Estimates, from a fitted model

Columns: ML-estimated bulk modulus [GPa]; ML-estimated highest phonon frequency [cm⁻¹]; ML-estimated linear thermal expansion coefficient [10⁻⁶/K]; ML-estimated Debye temperature Θ_D [K]; ML-estimated shear modulus [GPa]
Pt(PO3)2 34.1 1182 15 300 22.5
Mg0.13Mn0.87Cr2Te4 45.5 251 11 200 23.7
K3Ti3Te11 23.6 270 26 160 11.6
Zr2.86N3.39O0.61 221 719 7.8 560 117
TeHSb 18.2 1374 19 160 10.3
YMg4Ho 46.2 251 16 290 24.8
cubic perovskite RbCuF3 54 451 19 320 29.3
V0.99Fe0.01HO2 127 1896 12 580 63
Bi0.94Rh0.06 41.0 125 17 120 12.9
Na2Ca3N (space group P4132) 23.8 354 29 250 9.4
K2WCl6 16.8 352 31 170 7.8
Gd1.2Ho0.8O3 140 613 9 380 66
Mo3Pb7 64 178 17 150 24.4
Li0.1Co0.9O 173 535 14 510 67
Ta0.92Ti0.08 192 207 7.2 250 65
K2Ba2O3 41.8 348 19 250 18.6